# Approximate values from a learned model for possibly hypothetical materials (not first-principles results)

CoGa5(BO3)6(122) (P-1) by an ML model of the study of adsorption in HSE06+D4 (starting from r²SCAN's structures) -> adsorption energy of NH3 by HSE06+D4 -2.3 eV
Hf5Nb2W5C10(210) (Pc) by an ML model of the study of adsorption in HSE06 (starting from r²SCAN's structures) -> adsorption energy of CO by HSE06 -2.0 eV